These calculated values have been blurred a little, so none is exact.

The approximate r2SCAN (VASP, relaxed, k points: 4) prediction for the segregation energy relative to the bulk of B for Si in plane 2 (site 2, with 1 Ti and 3 Si as neighbours) at a contact of amorphous Ti0.50Si0.50 on Si, sample 16 is -0.75 eV.
The value we adopt for the approximate r2SCAN+rVV10 with HSE06 band edges p-type SBH of the hexagonal TaB2(0001)/orthorhombic Si2N2O(110) interface (remark: this method failed a lab check: a barrier's change between two metals on one substrate) is 3.59 eV.
This section concerns a solid solution of aluminum in tantalum at a temperature of 800 K, whose grain boundary segregation free energy in approximate r²SCAN is -0.71 eV.
Approximate HSE06 predicts the association energy (Fermi level at the conduction band minimum, positive = bound) for a pair made of an O vacancy and a substitutional Mg impurity at the Ga site in beta-gallium sesquioxide (#12) to be about 0.29 eV.
The segregation energy relative to the bulk that approximate HSE06+SOC assigns to B_Ge at the a-Ti0.50(Si,Ge)0.50/Si0.5Ge0.5 contact (plane 4, site 3, 2 Ge + 2 Si neighbours, sample 1) is -0.4 eV.
Estimated upper limit on E_mig for 3D diffusion for W interstitial migration in α-quartz germanium(IV) oxide (+2 charge state) (remark: r2SCAN's barrier changed by +0.51 eV from the smaller supercell to the larger, so it may not be converged in the cell's size; In r2SCAN a form with the displaced host atom further from the guest, or the host further rearranged, lies up to 0.1 eV below the lowest compact form) (approximate r²SCAN): about 2.2 eV.
The short answer is that the approximate HSE06 association energy (neutral defects, positive = bound) for a pair made of a K interstitial defect and a substitutional Ga impurity at the Si site in alpha-quartz silicon(IV) oxide is about 7.7 eV.
The approximate HSE06 data give the association energy (neutral defects, positive = bound) for a pair made of a H interstitial defect and a H interstitial defect in cubic diamond (carbon) as 2.43 eV.
Next is a pair made of a substitutional Sr impurity at the Hf site and a substitutional Ba impurity at the Hf site in monoclinic hafnium(IV) oxide (#14), where approximate HSE06 puts the association energy (Fermi level in the middle of the gap, positive = bound) at about -0.53 eV.
With exchange and correlation described by approximate r2SCAN (Ansatz, on a learned potential's structure, mesh ang: 24, spin orbit: True), the segregation energy per defect for a Σ3(112) grain boundary in W with F at interstitial site 1, Si at interstitial site 3 and substitutional S at the compressed site, in a 3-fold supercell is about -0.45 eV.
The predicted barrier height for holes going from SnS to PtSeS for the 2D heterostructure PtSeS/SnS (remark: this method failed a lab check: barrier for holes), using approximate r2SCAN+rVV10 with HSE06 band edges, is about 0.88 eV.
The approximate HSE06 association energy (neutral defects, positive = bound) for a pair made of a substitutional Zn impurity at the Ga site and a substitutional In impurity at the Ga site in beta-gallium sesquioxide is about -0.1 eV.
We consider a pair made of a substitutional P impurity at the Si site and a substitutional Hf impurity at the Si site in β-trisilicon tetranitride (#176), for which the approximate HSE06 metastable E_c − ε(1-/2-) is 0.58 eV.
For a pair made of an Al vacancy and a substitutional Si impurity at the Al site in rhombohedral lanthanum aluminium oxide (remark: the host may rearrange around Si_Al–v_Al(0)), the metastable E_c − ε(0/1-) at the approximate HSE06 level of theory is 4.2 eV.
Density functional theory with approximate HSE06 puts the metastable ε(1+/0) − E_v for a pair made of a Zr vacancy and a substitutional Cl impurity at the O site in monoclinic zirconium(IV) oxide (#14) (remark: Cl_O–v_Zr(+1) can rearrange into a lower defect; the host may rearrange around Cl_O–v_Zr(+1); Cl_O–v_Zr(0) can rearrange into a lower defect; the host may rearrange around Cl_O–v_Zr(0); Cl_O–v_Zr can rearrange into a lower defect) at about 1.63 eV.
Using approximate HSE06, we find that the migration energy along [0 0 1] for Pd interstitial migration in α-quartz germanium(IV) oxide (neutral) is about 0.4 eV.
